## Cs2USe3 (Imma), (110) surface, from the bulk band edges
ML-HSE06 results
ionization potential (IP): 4.13 eV

## K5FeO4 (I4/mmm), (001) surface, from the bulk band edges
ML-r2SCAN results
ionization potential (IP): 1.89 eV